Estimates for ideal, clean interfaces

crystal	theory	remark	result
P6_3/mmc Hf(10-11)/R-3m BaTiF6(01-12) stack	ML-estimated r2SCAN+rVV10	this method failed a lab check: work of separation	work of interfacial separation 1.75 J/m2
Pt(001) on TaSi2(10−11) (C40 structure)	ML-estimated r2SCAN+rVV10	this method has passed no lab check, and failed one on pairs that react	work of separation (WoS) 4.93 J/m2
Pm-3m LaMg(110)/P4_2/mnm GeO2(110) stack	ML-estimated r2SCAN+rVV10	this method failed a lab check: work of separation	work of interfacial separation 2.44 J/m2
Fd-3m LaMg2(100)/P4/nmm LaCuOSe(102) stack	ML-estimated r2SCAN+rVV10	this method failed a lab check: work of separation	work of interfacial separation 1.33 J/m2
P63/mmc Mo2GaC(0001) on P4/mmm NbRu(110)	ML-estimated r2SCAN+rVV10	-	work of interfacial separation 5.62 J/m2
F-43m BeTe(110)/Pnma LaGaO3(001) stack	ML-estimated r2SCAN+rVV10	-	work of interfacial separation 1.76 J/m2
Fdd2 Y3Ge5(011)/I4/mcm AgAuF4(100) stack	ML-estimated r2SCAN+rVV10	this method failed a lab check: work of separation	work of interfacial separation 4.17 J/m2
Pm-3m PaIr3(100)/Pnma BaCl2(001) stack	ML-estimated r2SCAN+rVV10	this method failed a lab check: work of separation	work of interfacial separation 0.96 J/m2